Using cubic LaSbPd (space group P213)? Its ML-estimated in-plane lattice constant is 4.828 Å.
hexagonal K3Co2Br9 (space group P63/m): ML-estimated a lattice parameter = 11.00 Å